Surrogate-model predictions

## wurtzite GaN [P63mc], first-neighbour pair formed by the F_N substitutional defect and substitutional As on the Ga site
ML-HSE06 results
binding energy (positive if they attract) (As_Ga(0) + F_N(0) → As_Ga–F_N(0)): 1.77 eV

## polar orthorhombic HfO2, nearest-neighbor pair of a silicon atom occupying a hafnium site and substitutional selenium on the oxygen sublattice
surrogate HSE06 results
energy released by the reaction Se_O(0) + Si_Hf(0) → Se_O–Si_Hf(0): 1.66 eV

## MgO [Fm-3m], Al_Mg-As_Mg complex
ML-estimated HSE06 results
remark: shallow levels aren't counted
+3/+2 level, VBM-referenced: 2.11 eV

## C [Fd-3m], Cr migration by the interstitial mechanism, diamond-cubic, charge 0
ML-estimated HSE06 results
hopping barrier for long-range diffusion: 2.57 eV

## wurtzite AlN, Li substituting for Al in the first coordination shell of Sn on the Al sublattice
ML-predicted HSE06 results
energy lowering upon pairing, Li_Al(-2) + Sn_Al(-1) → Li_Al–Sn_Al(-3): -0.57 eV

## 4H-SiC, Re substituting for C next to Sn on the C site
ML-estimated HSE06 results
E_B (neutral): 0.26 eV

## Hf0.5Zr0.5O2 in hafnia's polar orthorhombic form, with Hf and Zr in alternate (001) planes, Y_Hf-V_Zr pair
ML-HSE06 results
binding energy with the Fermi level at the conduction band's bottom: -0.41 eV

## β-Si3N4, first-neighbour pair formed by an empty N lattice site and S at a site normally held by N
ML-estimated HSE06 results
energy released by the reaction S_N(-1) + v_N(-2) → S_N–v_N(-3): 1.41 eV

## Ge [Fd-3m], P migration by the interstitial mechanism, diamond-cubic, charge 0
ML-estimated HSE06 results
kinetic barrier to long-range diffusion: 0.44 eV

## zinc-blende InP, nearest-neighbor pair of a F atom occupying a P site and As substituting for In
estimated HSE06 results
binding energy of the +1 complex: 1.51 eV

## CoSi2 [Fm-3m], C substituting Co and migrating via a Co vacancy, fluorite-type
estimated r2SCAN results
long-range migration barrier: 2.98 eV

## diamond cubic Si, Au_Si-Ni_i complex
ML-estimated HSE06 results
complex binding energy, Au_Si(+1) + Ni_i(0) → Au_Si–Ni_i(+1): 0.64 eV